Approximate values: calculated results with some random noise added.

We report the approximate DFT (r2SCAN) shift of the band offsets (Si0.5Ge0.5 less Si) for Sn replacing Ge or Si at the interface between Si$_{0.5}$Ge$_{0.5}$ and the Si(111) substrate (0.65×10¹⁴ cm⁻²) (remark: the alloy is an ordered stand-in) as 0.01 eV.
The predicted transition level above valence band (+2/+1) for Zr at the La position paired with F at the O position (Zr$_{\mathrm{La}}$–F$_{\mathrm{O}}$) in hexagonal La$_2$O$_3$, using approximate DFT (r2SCAN), is 3.90 eV.
For a system consisting of P-6m2 InSe(0001) on P63/mmc ScAl3C3(0001), the approximate r2SCAN+rVV10 with HSE06 band edges valence offset (film less substrate) is -1.42 eV.
The short answer is that the approximate PBE0 transition level above valence band (+2/0) for N in an interstitial position paired with F at the O position (N$_{\mathrm{i}}$–F$_{\mathrm{O}}$) in m-HfO$_2$ (remark: F_O–N_i can rearrange into a lower defect) is about 2.72 eV.
For the segregation energy (from the interior of In0.5Ga0.5P) of Cd_Ga or Cd_In at the In$_{0.5}$Ga$_{0.5}$P/GaAs(001) interface (1.56×10¹⁴ cm⁻²), approximate hybrid DFT (HSE06) yields -0.2 eV.
